# Estimates from a network trained on simulations for real and hypothetical materials

compound; symmetry; system; functional; remark; result
CuZnAlS₃; C222, orthorhombic; -; ML-r²SCAN+rVV10; -; incompressibility 87 GPa
Nd3Au3Sb4; I-43d; -; ML-r2SCAN; -; electronic contribution to the dielectric constant from r2SCAN 23
BaSrMgAs₂; Cmc2₁, orthorhombic; -; ML-r²SCAN and r²SCAN+rVV10; -; ion-clamped dielectric constant 7.8
MnPuN₂ (101); Cmcm, orthorhombic; -; ML-r²SCAN+rVV10; -; work function Φ 3.1 eV
FeBeAuO₄; Cmme, orthorhombic; -; ML-r²SCAN+rVV10; -; modulus of rigidity 64 GPa
Zr₄GaSb; P4/mcc, tetragonal; -; ML-r2SCAN; -; heat of formation -0.6 eV/atom
Zr5Ge3 on AlN(10-10); -; -; ML-r²SCAN with HSE06 band edges; this method failed a lab check; barrier height Φ_Bn 2.4 eV
a-B-Fe (25 at.% Fe, balance B, 3.125 g/cc); -; -; ML-r²SCAN+rVV10; a learned potential made the glass; formation energy 0.3 eV/atom
AlScPd₂; Fm3̄m, cubic; -; ML-LDA; -; incompressibility 157 GPa
PbZr0.5Ti0.5O3/KTa0.5Sb0.5O3 on KTaO3(001); -; -; an ML model of a dielectric-dependent hybrid+SOC; this method failed a lab check; conduction band offset E_c(KTa₀.₅Sb₀.₅O₃) − E_c(PbZr₀.₅Ti₀.₅O₃) 0.4 eV
MgF₂(110)/Pb₂ZrTiO₆(110) [perovskite (100)] interface; -; -; ML-r²SCAN+rVV10 with HSE06 band edges; -; valence band offset E_v(MgF₂) − E_v(Pb₂ZrTiO₆) -3.9 eV
CaBiTlS₄; C2/m, monoclinic; -; ML-r²SCAN and r²SCAN+rVV10; -; ion-clamped dielectric constant 7.9
AgCuB₂Se₄; I4̄, tetragonal; Va(B) migration, ion charge: 1, path: the easiest; ML-HSE06 on a learned potential's paths; -; diffusion energy barrier 1.2 eV
Pd₅Ag (0001); P3̄m1, trigonal; -; ML-RPBE; -; O adsorption energy (RPBE) 1.4 eV
Ni₃Se₂(101̄1) on top of CaWO₄(112); -; -; ML-r²SCAN+rVV10 with HSE06 band edges; this method failed a lab check; barrier height Φ_Bn 1.5 eV
Cu₃Np₃W₁₃S₃₂; P6̄, hexagonal; -; ML-r2SCAN; -; modulus of rigidity 34 GPa
hexagonal BN(0001)/monoclinic Al₂O₃(100) interface; -; -; ML-r²SCAN+rVV10 with HSE06 band edges; -; valence band offset E_v(BN) − E_v(Al₂O₃) 1.2 eV
NaAsF₆·H₂O; Pnna, orthorhombic; -; ML-HSE06; -; estimated band gap E_g 7.2 eV
In₀.₀₆₂₅Al₀.₉₃₇₅P/In₀.₂₅Al₀.₇₅As heterojunction, pseudomorphic on GaAs(001); -; -; ML-HSE06+SOC; this method failed a lab check; valence band offset E_v(In₀.₀₆₂₅Al₀.₉₃₇₅P) − E_v(In₀.₂₅Al₀.₇₅As) -0.6 eV
In₂TeSe₄; I4/m, tetragonal; N(Te); an ML model of the study of a defect (r²SCAN+rVV10, against HSE06's band edges); further charges may be stable; formation energy of the defect with the Fermi level at mid-gap, under growth conditions that favour it 3.4 eV
ordered Mg₀.₇₅Zn₀.₂₅In₂; R3m, rhombohedral; -; ML-r2SCAN; -; estimated band gap E_g 0.0 eV
BeBi₂Se₄; P6₃mc, hexagonal; -; ML-r²SCAN+rVV10; without LO-TO splitting; highest Γ-point phonon frequency 532 cm-1
amorphous Si51Sr20La19Ti10 oxynitride with 14% N; -; -; ML-HSE06; a learned potential made the glass; estimated gap with tail states 4.0 eV
monolayer PtS2 on Td-MoTe2; -; -; ML-r²SCAN+rVV10; -; W_ad (unrelaxed) 0.3 J/m^2